A fitted model's guesses for known or invented materials (not simulated directly).

Pd (111)/single-layer PtSe<sub>2</sub> contact
functional: ML-r2SCAN+rVV10 with HSE06 band edges
remark: this method failed a lab check
n-type Schottky barrier: 1.15 eV

LaBO3 in R-3c
functional: ML-r2SCAN+U
shear modulus G: 38.8 GPa